Values estimated by a neural network for known or invented materials (not calculations).

With ML-r²SCAN+rVV10, we obtain for the (110) surface of Pb3SnTe4 [Pm-3m] (from the bulk band edges) an ionization potential of 4.02 eV.
With ML-HSE06, we obtain for the (010) surface of HfNa2S3 [P-1, No. 2] (from the bulk band edges) an ionization potential of 5.57 eV.
With ML-r²SCAN, we obtain for the (110) surface of Y3BO6 [Cmc21, No. 36] (from the bulk band edges) an ionization potential of 5.44 eV.
Calculations on the (20-1) surface of Bi2AsSe2 [C2/m] (from the bulk band edges) with ML-r²SCAN+rVV10 yield an ionization potential of 4.33 eV.